Predictions of a model fitted to DFT (not simulated directly):

ML-r²SCAN+U and HSE06 run on Ga1 Mn1 O5 Y2 (space group #46) finished: longitudinal g_max = 45 mV m/N
ML-r2SCAN meta-GGA run on In2TeO6 (indium tellurate) (space group #150) finished: longitudinal g_max = 11 mV m/N
ML-r2SCAN meta-GGA run on KH2PO4 (potassium dihydrogen phosphate) (space group #5) finished: longitudinal g_max = 82 mV m/N
ML-r2SCAN meta-GGA run on B1 Cu2 Ga1 Se4 (space group #82) finished: longitudinal g_max = 8 mV m/N
ML-r²SCAN+U and HSE06 run on O4 Ti1 V1 (space group #31) finished: longitudinal g_max = 28 mV m/N
ML-r2SCAN meta-GGA run on Cd3Ge3Sb3As2P (space group P1) finished: longitudinal g_max = 10 mV m/N
ML-r²SCAN+U and HSE06 run on Co2 Ga4 Mn2 O15 P2 (space group #4) finished: longitudinal g_max = 33 mV m/N
ML-r²SCAN+rVV10 and r²SCAN run on Hf1 S2 Se6 (space group #146) finished: longitudinal g_max = 59 mV m/N
ML-r2SCAN meta-GGA run on Sr6(ScP4O16)(PO4) (space group I-4c2) finished: longitudinal g_max = 33 mV m/N
ML-r2SCAN meta-GGA run on Ir1 Mo3 O12 Rb2 (space group #173) finished: longitudinal g_max = 124 mV m/N
ML-r²SCAN+U and HSE06 run on Fe2 In6 Mo5 O24 (space group #5) finished: longitudinal g_max = 22 mV m/N
ML-r2SCAN meta-GGA run on Cl2 F1 Ge1 I2 Nb1 O1 (space group #1) finished: longitudinal g_max = 225 mV m/N